Values estimated by a neural network for known or invented materials (not simulated directly):

[ML-r2SCAN+rVV10] 1L PtTe₂ contacted by Au(100): work of separation without relaxation = 1.06 J m-2
[ML-r2SCAN+rVV10] 1L BiOBr contacted by TiC(100): work of separation without relaxation = 0.33 J m-2
[ML-r2SCAN+rVV10] monolayer WSSe (Se side down) on Ti3C2Cl2: work of separation without relaxation = 0.29 J m-2
[ML-r2SCAN+rVV10] monolayer HfSe2 on Tl(10-10): work of separation without relaxation = 0.48 J m-2